Surrogate-model predictions

zinc-blende boron arsenide, complex formed by a missing B atom and a vanadium interstitial | estimated HSE06 (remark: shallow levels aren't counted) | transition level above valence band (-1/-2) 1.28 eV
Cu2O, Pt on interstitial sites in the 0 charge state, cuprite | surrogate HSE06 | activation energy for migration 0.85 eV
litharge-type SnO, nearest-neighbour pair of substitutional C on the O site and the Zr-on-Sn substitution | ML-estimated HSE06 | binding energy associated with C_O(+4) + Zr_Sn(0) → C_O–Zr_Sn(+4) 0.34 eV
HfZrO4 (space group Pc), nearest-neighbour pair of one Sb atom in place of a host Hf atom and substitutional K on the Zr site, an ordered alloy | ML-estimated HSE06 (remark: shallow levels aren't counted) | -2/-4 charge-state transition energy above the VBM 4.36 eV
bixbyite In2O3, Hf substituting for In beside a Cl atom occupying an O site | surrogate HSE06 | neutral-state association energy -0.63 eV
bixbyite Sc2O3, Te(i)^0 | estimated r2SCAN | kinetic barrier to long-range diffusion 1.27 eV
bulk 2H-MoS2, Se-on-S substitution with one Lu atom in place of a host Mo atom as its nearest neighbour | estimated HSE06 | equilibrium binding energy at mid-gap -0.09 eV
polar orthorhombic HfO2, complex of Ta substituting for Hf and W substituting for Hf | ML-estimated HSE06 (remark: shallow levels aren't counted) | transition level above valence band (-1/-3) 5.05 eV
zinc-blende InP, Ca on In's site next to F on P's site | ML-estimated HSE06 | binding energy (positive if they attract) (Ca_In(-1) + F_P(0) → Ca_In–F_P(-1)) 1 eV
wurtzite AlN, complex of a Hf atom occupying an Al site and La replacing an Al atom | surrogate HSE06 (remark: shallow levels aren't counted) | thermodynamic +2/+1 level above the valence band 0.14 eV
zircon-type ZrSiO4, As on Zr's site next to interstitial Mn | surrogate HSE06 (remark: shallow levels aren't counted) | transition level above valence band (-3/-4) 6.37 eV
BN (space group F-43m), Y on B's site next to interstitial Ni | estimated HSE06 | defect-pair binding energy for Y_B(0) + Ni_i(-1) → Y_B–Ni_i(-1) 1.14 eV
β-Ga2O3, Se on the O sublattice and the Be interstitial side by side | estimated HSE06 (remark: shallow levels aren't counted) | transition level for +6/+4 relative to the VBM 0.27 eV
SiC (space group F-43m), Mg migration by the interstitial mechanism, 3C, charge +2 | ML-estimated r2SCAN | migration enthalpy 2.37 eV
CuAu-I ordered InGaAs2 (space group P-4m2), S_As-Cu_i complex, an ordered alloy | ML-estimated HSE06 | pair binding energy for a Fermi level at the conduction band's bottom -0.17 eV
ZnO (space group P63mc), +1 state of the interstitial Ga atom, wurtzite | ML-estimated HSE06 | migration enthalpy 0.72 eV
wurtzite BeO, one H atom in an interstitial position next to interstitial N | ML-HSE06 | complex binding energy for total charge +1 0.99 eV
α-Al2O3, nearest-neighbor pair of interstitial Cu and Ag at an Al site | ML-estimated HSE06 | binding energy (positive if they attract) (between neutral defects) 9.26 eV
cassiterite (SnO2), Be_Sn-Nb_Sn pair | ML-HSE06 | binding energy in the neutral charge state 2.71 eV
wurtzite GaN (space group P63mc), N_Ga-H_i pair | surrogate HSE06 (remark: shallow levels aren't counted) | transition level above valence band (+3/+2) 0.12 eV
monoclinic ZrO2, complex of Na at a Zr site and a Cu atom at an interstitial site | estimated HSE06 (remark: shallow levels aren't counted) | transition level above valence band (-2/-4) 5.19 eV
zinc-blende SiGe, Se at a site normally held by Ge adjacent to one Ru atom in place of a host Ge atom, an ordered alloy | ML-estimated HSE06 | binding energy associated with Ru_Ge(0) + Se_Ge(+2) → Ru_Ge–Se_Ge(+2) 0.31 eV
2H-WSe2 (space group P63/mmc), interstitial Se as a nearest neighbour of a single C atom replacing W | ML-estimated HSE06 | binding energy in the neutral charge state 0.52 eV
zinc-blende AlAs (space group F-43m), P replacing an As atom paired with Sc at an Al site | ML-estimated HSE06 | charge-conserving binding energy for P_As(0) + Sc_Al(0) → P_As–Sc_Al(0) 0.17 eV